Estimated by a model fitted to DFT

Task: estimate the ML-estimated r2SCAN+rVV10 result for P6$_3$mc ZnS(0001)A covered by R$\bar{3}$m RbLuS$_2$(0001).
Answer: ideal work of separation (W$_{sep}$) 0.24 J/m2

Q: What does ML-estimated r2SCAN+rVV10 give for P42/mnm CoGa3(001) on Pnma PbCl2(100) (remark: this method failed a lab check: work of separation)?
A: The ideal work of separation (W$_{sep}$) is 0.85 J/m2.

Q: What does ML-estimated r2SCAN+rVV10 give for Pnma GeSe(100) covered by Pnma YCuS$_2$(001)?
A: The ideal work of separation (W$_{sep}$) is 0.42 J/m2.

Q: What does ML-estimated r2SCAN+rVV10 give for Pmna PdP$_2$O$_6$(210) covered by R$\bar{3}$m Sb$_2$Te$_3$(0001)?
A: The ideal work of separation (W$_{sep}$) is 0.6 J/m2.

Task: estimate the ML-estimated r2SCAN+rVV10 result for PrAlO3(10-14) (R-3c) covered by LaCrO3(100) (Pnma).
Answer: ideal work of separation (W$_{sep}$) 3.06 J/m2

Q: What does ML-estimated r2SCAN+rVV10 give for P4/mmm TiAl(110) covered by P6$_3$/mmc Ti(10$\bar{1}$0)?
A: The ideal work of separation (W$_{sep}$) is 3.77 J/m2.

Task: estimate the ML-estimated r2SCAN+rVV10 result for Fm$\bar{3}$m Rh(110) covered by P6/mmm YGa$_2$(0001).
Answer: ideal work of separation (W$_{sep}$) 4.1 J/m2

Q: What does ML-estimated r2SCAN+rVV10 give for Pmc2$_1$ AlInN$_2$(100) [wurtzite (11-20)] covered by Im$\bar{3}$m Fe(110) (remark: this method failed a lab check: work of separation)?
A: The ideal work of separation (W$_{sep}$) is 2.32 J/m2.

Task: estimate the ML-estimated r2SCAN+rVV10 result for Fm-3m YH2(111) on Fm-3m Rb2O(111) (remark: this method failed a lab check: work of separation).
Answer: ideal work of separation (W$_{sep}$) 0.26 J/m2

Q: What does ML-estimated r2SCAN+rVV10 give for R$\bar{3}$m Bi(0001) covered by Pm$\bar{3}$m TiRu(111)?
A: The ideal work of separation (W$_{sep}$) is 2.54 J/m2.

Q: What does ML-estimated r2SCAN+rVV10 give for F$\bar{4}$3m GaAs(110) covered by P4mm PbTiO$_3$(210)?
A: The ideal work of separation (W$_{sep}$) is 0.7 J/m2.

Q: What does ML-estimated r2SCAN+rVV10 give for Pbam Bi$_2$Al$_4$O$_9$(010) covered by Pnma Nd$_2$S$_3$(101)?
A: The ideal work of separation (W$_{sep}$) is 0.48 J/m2.